Properties predicted by machine learning for known or invented materials (not calculations)

Calculations on monolayer BiOI on Y(10-10) with ML-r²SCAN+rVV10 yield a Wad (unrelaxed) of 1.32 J/m2.

Calculations on a NbS2 contact to MoTe2 monolayer with ML-r²SCAN+rVV10 yield a Wad (unrelaxed) of 0.37 J/m2.

With ML-r²SCAN+rVV10, we obtain for a Re(0001) contact to WSi2N4 monolayer a Wad (unrelaxed) of 0.48 J/m2.

Calculations on an IrO2(110) contact to MoSSe monolayer (Se side down) with ML-r²SCAN+rVV10 yield a Wad (unrelaxed) of 0.49 J/m2.

With ML-r²SCAN+rVV10, we obtain for a VN(100) contact to Sb2Te3 monolayer a Wad (unrelaxed) of 0.54 J/m2.

Calculations on monolayer GaSe on Au(100) with ML-r²SCAN+rVV10 yield a Wad (unrelaxed) of 0.55 J/m2.

Calculations on a TaC(100) contact to WSe2 monolayer with ML-r²SCAN+rVV10 yield a Wad (unrelaxed) of 0.60 J/m2.

With ML-r²SCAN+rVV10, we obtain for a Sn(100) contact to α-In2Se3 monolayer (tetrahedral In down) a Wad (unrelaxed) of 0.30 J/m2.